Estimates, from a fitted model

Each compound, then its ML-estimated characteristic Debye temperature [kelvin]
La3Ir4Ge4: 240
TaNdPO: 330
Gd3Si7Mo: 420
AlMo4Se8 (F-43m): 290
Zr0.2Nb0.8: 240
YB2Sc2: 440
Dy2Pt3Si5: 340
CrHfVN3: 550